ML estimates for known or invented materials (not first-principles results)

## amorphous SiO2/HfO2 with an oxide layer of 75% Ge and 25% Ga
ML-r²SCAN results
remark: a learned potential made the glass; this method failed a lab check; the HfO2 is largely crystalline
ΔV_T: -0.006 V

## Te58Si31Sb11 glass
ML-r²SCAN+D3 results
remark: a learned potential made the glass
per-atom formation energy: 0.01 eV/atom

## SrBiO3(10-1)/BiOF(001) heterointerface
ML-r²SCAN+rVV10 with HSE06 band edges results
valence band lineup (SrBiO3 measured from BiOF): 1.87 eV

## Ti4GaGe2SbO16 in Pmma, #51
ML-HSE results
high-frequency relative permittivity: 4.74

## Mg3TaSb5Te9 in Immm, Sb migration by the vacancy mechanism, charge: -2, path: the easiest
ML-r²SCAN+rVV10 on a learned potential's paths results
E_m: 1.28 eV

## Sb3Ir/a-ZrO2, interfacial oxygen 7 nm⁻²
ML-r²SCAN results
remark: a learned potential made the glass
work of separation W_sep without relaxation: 2.10 J/m2

## ZnTe(110)/ferroelectric orthorhombic HfO2(100) heterointerface
ML-r²SCAN+rVV10 with HSE06 band edges results
valence band lineup (ZnTe measured from HfO2): 3.46 eV

## Ba2ScPb4AuSe8 in P21/c
ML-r²SCAN and r²SCAN+rVV10 results
static dielectric constant κ: 49.0

## GaBa2O2N in P63mc, #186, temperature: 300
ML-r²SCAN results
direction-averaged phonon thermal conductivity of the isotopically pure crystal at room temperature from the Boltzmann transport equation with r2SCAN: 2.67 W/(m·K)

## MnKFrBr4 in P21/m, #11
ML-r²SCAN+U+rVV10 results
effective mass of holes: 2.08 m_e

## amorphous Sc43La37Si20 oxide
an ML model of a learned potential results
density: 4.68 g/cm³

## interface of ZnS0.125Te0.875 with InP, coherently strained to (001)-oriented InP
ML-HSE06 + SOC results
remark: this method failed a lab check
valence band lineup (ZnS0.125Te0.875 measured from InP): 0.43 eV